# Approximate values from a learned model for possibly hypothetical materials (not simulated directly)

Calculations on F on O's site in BiV3O9 (space group P21/m) with ML-r2SCAN with HSE06 band edges (remark: further charges may be stable) yield a (0/−) CTL above the VBM of 3.48 eV.
With ML-HSE06 with spin–orbit coupling, we obtain for the interface of GaP₀.₃₁₂₅As₀.₆₈₇₅ with Al₀.₉₃₇₅Ga₀.₀₆₂₅As₀.₈₁₂₅Sb₀.₁₈₇₅ grown on In₀.₇₅Ga₀.₂₅P(110) (remark: this method failed a lab check) a conduction band offset of Al₀.₉₃₇₅Ga₀.₀₆₂₅As₀.₈₁₂₅Sb₀.₁₈₇₅ with respect to GaAs₀.₆₈₇₅P₀.₃₁₂₅ of 0.36 eV.
Calculations on the interface of CdS with In₀.₀₆₂₅Al₀.₈₇₅Ga₀.₀₆₂₅As grown on InP(110) with ML-HSE06 with spin–orbit coupling (remark: this method failed a lab check) yield a valence band offset of CdS with respect to In₀.₀₆₂₅Al₀.₈₇₅Ga₀.₀₆₂₅As of -1.20 eV.
Calculations on the interface of In₀.₁₂₅Ga₀.₈₇₅As₀.₁₂₅P₀.₈₇₅ with In₀.₁₈₇₅Al₀.₃₁₂₅Ga₀.₅As grown on GaAs(001) with ML-HSE06 with spin–orbit coupling (remark: this method failed a lab check) yield a conduction band offset of In₀.₁₈₇₅Al₀.₃₁₂₅Ga₀.₅As with respect to In₀.₁₂₅Ga₀.₈₇₅As₀.₁₂₅P₀.₈₇₅ of -0.06 eV.
With ML-r2SCAN, we obtain for Zr₂ScAl₇O₁₆ (space group No. 4) an isotopically pure average lattice thermal conductivity at 300 K (r2SCAN, BTE) of 6.7 W/(m·K).
Calculations on Ba₆Pt₂In (space group No. 12) with ML-r2SCAN yield a Drude plasma frequency calculated with r2SCAN of 1.93 eV.
Calculations on the (001) surface of La4Ni2C5 (space group Pmm2) with ML-RPBE yield a ΔE_ads(CH₃) at the RPBE level of 0.30 eV.
Calculations on amorphous Zn₀.₂Y₀.₁₆Te₀.₂₃Se₀.₄₁ with ML-r2SCAN (remark: a learned potential made the glass) yield a zero-frequency dielectric constant of 17.7.
With ML-HSE06, we obtain for the Si(N) defect in Hf₂(CN₂)N₂ (space group No. 164) (remark: further charges may be stable) a (+/0) CTL above the VBM of 2.03 eV.
With ML-PBEsol, we obtain for ScZn₃ (space group No. 139) a room-temperature resistivity of 15.1 uOhm cm.
Calculations on Ga₂TiO₅ (space group No. 63) with ML-r2SCAN+D4 (remark: without LO-TO splitting) yield a highest-frequency Γ mode without LO–TO splitting of 836 cm^-1.
Calculations on the interface of ZnSe₀.₅₆₂₅S₀.₄₃₇₅ with CdSe₀.₀₆₂₅S₀.₉₃₇₅ grown on InP(001) with ML-HSE06 with spin–orbit coupling (remark: this method failed a lab check) yield a valence band offset of ZnS₀.₄₃₇₅Se₀.₅₆₂₅ with respect to CdS₀.₉₃₇₅Se₀.₀₆₂₅ of 0.53 eV.
With ML-r2SCAN, we obtain for Sc₆MnO₁₀ (space group No. 10) a low-frequency dielectric constant of 19.7.
With ML-r2SCAN, we obtain for a-HfO₂ covered by crystalline AlIr, interfacial oxygen 2 nm⁻² (remark: a learned potential made the glass) a work per unit area to separate the interface without relaxation of 3.57 J/m².
Calculations on a (211)-oriented surface of Cs₂MnTe₂ (space group No. 72) with ML-r2SCAN+rVV10 yield an ionization potential of 3.13 eV.
Calculations on amorphous SiO2/HfO2 with an oxide layer of 75% Sn and 25% Al with ML-r2SCAN (remark: a learned potential made the glass; this method failed a lab check; the HfO2 is largely crystalline) yield a ΔVt of 0.023 V.